Approximate values from a learned model for possibly hypothetical materials.

Cd4O8H3 (Cm, #8) by ML-r2SCAN+U => cell volume per atom 11.5 Å^3/atom
Y7ScI10 (P1) by ML-r2SCAN+rVV10 => cell volume per atom 34.3 Å^3/atom